Properties predicted by machine learning (not simulated directly).

We ran ML-r2SCAN on LuNiNb in Pnma and found that its ε<sub>2</sub>^inter(1.5 eV) is 31.
When Mg<sub>14</sub>ZrY in P-6m2 is calculated with ML-r2SCAN, the ε<sub>2</sub>^inter(1.5 eV) is 31.
We ran ML-r2SCAN on Ta<sub>5</sub>Sc in C2/m and found that its ε<sub>2</sub>^inter(1.5 eV) is 23.
We ran ML-r²SCAN+rVV10 on Sn<sub>2</sub>Te<sub>3</sub>Pt<sub>9</sub>C<sub>5</sub> in Pm and found that its ε<sub>2</sub>^inter(1.5 eV) is 20.
When YFe<sub>22</sub>Sb<sub>2</sub>P<sub>2</sub> in P4<sub>2</sub>/mnm is calculated with ML-r2SCAN, the ε<sub>2</sub>^inter(1.5 eV) is 26.
When Hf<sub>6</sub>NbSn<sub>2</sub> in P-62m is calculated with ML-r2SCAN, the ε<sub>2</sub>^inter(1.5 eV) is 30.
We ran ML-r2SCAN on Ba<sub>7</sub>Ga<sub>10</sub>Ni<sub>4</sub>Rh in P2/m and found that its ε<sub>2</sub>^inter(1.5 eV) is 20.
When Ba<sub>2</sub>RhSi<sub>2</sub> in C2/m is calculated with ML-r2SCAN, the ε<sub>2</sub>^inter(1.5 eV) is 14.
When TiMo9W4Se in P-3 is calculated with ML-r2SCAN, the ε<sub>2</sub>^inter(1.5 eV) is 38.
When HoPdGe in P1 is calculated with ML-r2SCAN, the ε<sub>2</sub>^inter(1.5 eV) is 21.
We ran ML-r2SCAN on Sr<sub>2</sub>Cu<sub>4</sub>YSi<sub>3</sub> in P-4m2 and found that its ε<sub>2</sub>^inter(1.5 eV) is 17.
We ran ML-r2SCAN on La<sub>3</sub>AgCu<sub>2</sub>In<sub>3</sub> in P-62m and found that its ε<sub>2</sub>^inter(1.5 eV) is 30.